Output of a DFT surrogate

## amorphous Sc49Hf30Mg14Al7 oxide
ML-r2SCAN+rVV10 results
remark: a learned potential made the glass
formation energy: -3.63 eV/atom

## amorphous Ge28Si29Te37Se6
ML-r2SCAN+rVV10 results
remark: a learned potential made the glass
formation energy: 0.06 eV/atom

## a-Cu–Ta–N (35 at.% Cu, 8 at.% Ta and 57 at.% N, mass density 2.488 g cm⁻³)
ML-r2SCAN+rVV10 results
remark: a learned potential made the glass
formation energy: 0.15 eV/atom

## a-Hf–Ge–Te (14 at.% Hf, 14 at.% Ge and 72 at.% Te)
ML-r2SCAN+rVV10 results
remark: a learned potential made the glass
formation energy: -0.17 eV/atom

## amorphous gallium lead tellurium oxide (Pb/(Ga+Pb+Te) = 0.39, Te/(Ga+Pb+Te) = 0.14)
ML-r2SCAN+rVV10 results
remark: a learned potential made the glass
formation energy: -1.60 eV/atom

## a-Ca–Ge–Se–S (41 at.% Ca, 18 at.% Ge, 23 at.% Se and 18 at.% S)
ML-r2SCAN+rVV10 results
remark: a learned potential made the glass
formation energy: -1.39 eV/atom

## a-Ge–Se–S (52 at.% Ge, 13 at.% Se and 35 at.% S)
ML-r2SCAN+rVV10 results
remark: a learned potential made the glass
formation energy: -0.13 eV/atom

## amorphous In50Zn41Ga9 oxide
ML-r2SCAN+rVV10 results
remark: a learned potential made the glass
formation energy: -1.71 eV/atom

## amorphous zirconium niobium oxide (Nb/(Zr+Nb) = 0.3)
ML-r2SCAN+rVV10 results
remark: a learned potential made the glass
formation energy: -3.40 eV/atom

## amorphous zinc zirconium tungsten oxide (Zr/(Zn+Zr+W) = 0.22, W/(Zn+Zr+W) = 0.05)
ML-r2SCAN+rVV10 results
remark: a learned potential made the glass
formation energy: -2.19 eV/atom

## amorphous tellurium tantalum oxide (Ta/(Te+Ta) = 0.42)
ML-r2SCAN+rVV10 results
remark: a learned potential made the glass
formation energy: -1.97 eV/atom

## amorphous zirconium yttrium silicon oxide (Y/(Zr+Y+Si) = 0.15, Si/(Zr+Y+Si) = 0.03)
ML-r2SCAN+rVV10 results
remark: a learned potential made the glass
formation energy: -3.68 eV/atom